* PdB (Cmcm): ML-r2SCAN resistivity ρ at 300 K 12.3 uOhm cm